Surrogate-model predictions

[surrogate HSE06] monoclinic HfO2, Ni interstitial paired with the Nb-on-Hf substitution at nearest-neighbour distance (remark: shallow levels aren't counted): energy of the +1/0 transition above the valence band top = 3.69 eV
[surrogate HSE06] InGaZnO4 (space group P2/m), nearest-neighbour pair of substitutional Re on the Ga site and the Lu_In substitutional defect, an ordered alloy (remark: shallow levels aren't counted): +3/+2 level relative to the VBM = 1.76 eV
[ML-estimated HSE06] zinc-blende AlAs, S_As-Cu_i pair (remark: shallow levels aren't counted): thermodynamic +2/0 level above the valence band = 1.37 eV
[ML-estimated HSE06] corundum (Al2O3), Fe_Al-Cr_i complex (remark: shallow levels aren't counted): transition level above valence band (-2/-3) = 7.88 eV